At the ML-r2SCAN level, Hf4ZrTi5N10 (Cmmm) shows an ε_2 at 633 nm of 3.
At the ML-r2SCAN level, IrBa₂B₁₀ (Pbam) shows an ε_2 at 633 nm of 10.
According to ML-r2SCAN, Al₁₀LaSr (Pmmm) has an ε_2 at 633 nm of 30.
According to ML-r2SCAN, NiMn₂La₃C₃ (R3m) has an ε_2 at 633 nm of 18.
According to ML-r2SCAN, SnFe₃Ga₂Yb₃ (Pmmm) has an ε_2 at 633 nm of 18.
At the ML-r2SCAN level, Pd₂Pt₇Ba₃ (R3̄m) shows an ε_2 at 633 nm of 25.
At the ML-r2SCAN level, PtRhSb (P2₁/m) shows an ε_2 at 633 nm of 24.
According to ML-r2SCAN, YHf₆Te₃Ru₂Se₉ (R3̄m) has an ε_2 at 633 nm of 8.
At the ML-r²SCAN+rVV10 level, Bi₂Sc₂BaO (P4/mmm) shows an ε_2 at 633 nm of 8.
According to ML-r2SCAN, YMgGa6RuPt6 (P3m1) has an ε_2 at 633 nm of 19.
According to ML-r2SCAN, GaZnHf (P6̄m2) has an ε_2 at 633 nm of 19.
According to ML-r2SCAN, Ca2Cd6Zn3 (P-62m) has an ε_2 at 633 nm of 13.
At the ML-r2SCAN level, Sn₂CuLa₈ (C2/m) shows an ε_2 at 633 nm of 20.
At the ML-r2SCAN level, AlPtIrSc (F4̄3m) shows an ε_2 at 633 nm of 10.
According to ML-r2SCAN, Co₄AlAu₃Y₂ (P4̄m2) has an ε_2 at 633 nm of 19.
At the ML-r2SCAN level, Pt₂Ca₃Sb₄ (C2/m) shows an ε_2 at 633 nm of 16.
At the ML-r2SCAN level, Ti₉Ni₂Ca (P6/mmm) shows an ε_2 at 633 nm of 23.
At the ML-r2SCAN level, W₁₃Nb₃ (Pm3̄m) shows an ε_2 at 633 nm of 25.
At the ML-r2SCAN level, TiZn2Ga2Au4 (P1) shows an ε_2 at 633 nm of 30.
At the ML-r2SCAN level, La9Mg12Sc3Co4Ir8 (P21/c) shows an ε_2 at 633 nm of 20.
According to ML-r2SCAN, YSb12As7Se9O (P4mm) has an ε_2 at 633 nm of 30.
At the ML-r2SCAN level, ZrTiTaNb (Amm2) shows an ε_2 at 633 nm of 15.
According to ML-r2SCAN, Ni₃Hf₃Mg₂ (P6₃/mcm) has an ε_2 at 633 nm of 21.
At the ML-r2SCAN level, InNdP (P6₃/mmc) shows an ε_2 at 633 nm of 11.
According to ML-r²SCAN+rVV10, Bi₃Sn₂Sr₂ (C2/m) has an ε_2 at 633 nm of 19.
According to ML-r2SCAN, CoPt3Ge2 (Pmc21) has an ε_2 at 633 nm of 24.
At the ML-r2SCAN level, AuPdIn₅YbLa₂ (Cm) shows an ε_2 at 633 nm of 24.
According to ML-r2SCAN, HfPdMg₆ (R3̄m) has an ε_2 at 633 nm of 25.
According to ML-r2SCAN, In₇Yb (Fm3̄m) has an ε_2 at 633 nm of 19.
According to ML-r2SCAN, V₃MnBa₄ (P6/mmm) has an ε_2 at 633 nm of 14.
At the ML-r2SCAN level, Sn₂Ag (P4/mmm) shows an ε_2 at 633 nm of 22.
At the ML-r2SCAN level, AlMo₁₄Ir (P4/mmm) shows an ε_2 at 633 nm of 34.